## Hf₂V₃Al (R-3m, #166)
ML-r2SCAN meta-GGA results
d ln M/d ln V: 3.5

## CoGe3O8 (R-3m)
ML-r²SCAN+U+rVV10 results
d ln M/d ln V: 0.5

## Ce₆PdS₂ (P-62m, #189)
ML-r²SCAN+rVV10 results
d ln M/d ln V: 4.2

## CrIrCl₆ (C2, #5)
ML-r²SCAN+U+rVV10 results
d ln M/d ln V: 0.1

## CrPd2Mn5 (I4/mmm)
ML-r2SCAN meta-GGA results
d ln M/d ln V: 0.6

## Co3NiAlSi3 (Pm)
ML-r2SCAN meta-GGA results
d ln M/d ln V: 3.4

## Sr₄NiHf (C2/c, #15)
ML-r2SCAN meta-GGA results
d ln M/d ln V: 0.6

## La4Cr3 (Cmme)
ML-r2SCAN meta-GGA results
d ln M/d ln V: 0.8

## C₈H₅Mn₂TaO₈ (P-1, #2)
ML-r²SCAN+rVV10 results
d ln M/d ln V: 0.0

## BiMnNiSi₂ (I-4m2, #119)
ML-r2SCAN meta-GGA results
d ln M/d ln V: 1.1

## CrSb₃(PO₄)₄ (Pm, #6)
ML-r²SCAN+U results
d ln M/d ln V: 0.0

## La₂GaRu (P2₁/m, #11)
ML-r2SCAN meta-GGA results
d ln M/d ln V: 3.9

## TmNiGa₄ (Cmcm, #63)
ML-r2SCAN meta-GGA results
remark: 4f moments left out
d ln M/d ln V: 1.5

## Y₈P₇RuRh (I4/mmm, #139)
ML-r2SCAN meta-GGA results
d ln M/d ln V: 2.2

## SrZr₂Ni₉ (R-3m, #166)
ML-r2SCAN meta-GGA results
d ln M/d ln V: 3.2

## Nb₂CoAl₃ (P6₃/mmc, #194)
ML-r2SCAN meta-GGA results
d ln M/d ln V: 2.7

## MnPd₉Sn₂ (P4/mmm, #123)
ML-r2SCAN meta-GGA results
d ln M/d ln V: 0.3

## Gd₃Sc₈In₁₃Co₄Pd₃ (C2, #5)
ML-r2SCAN meta-GGA results
d ln M/d ln V: 0.2

## Mn₃Ni₃Ge₄Sb₈ (Pnnm, #58)
ML-r2SCAN meta-GGA results
d ln M/d ln V: 1.0

## Hf2Nb4V5Tc2Mo (P31m)
ML-r2SCAN meta-GGA results
d ln M/d ln V: 8.0

## Sc₄NiAl (P4/mmm, #123)
ML-r2SCAN meta-GGA results
d ln M/d ln V: 0.3

## Li2CuP2O7 (C2/c)
ML-r2SCAN meta-GGA results
d ln M/d ln V: 0.0

## TmNiSb₂As₄O₁₆ (P2, #3)
ML-r²SCAN+U results
remark: 4f moments left out
d ln M/d ln V: 0.1

## ScRu₄Co₃ (Pmmm, #47)
ML-r2SCAN meta-GGA results
d ln M/d ln V: 1.3